Output of a DFT surrogate for real and hypothetical materials (not first-principles results).

Calculations on the Al2TaSe4(10-12) surface [P-3m1, No. 164] with ML-DFT (r2SCAN) yield an adsorption energy E_ads of F at the r2SCAN level of -1.7 eV.
With ML-r²SCAN+rVV10 and HSE06, we obtain for MnSeS4 [P2/c, No. 13] a clamped-ion dielectric permittivity ε(∞) of 14.